1. Ra2SmYCd2P2Se4 (space group Cmcm): ML-r2SCAN meta-GGA CBM effective mass 0.46 m₀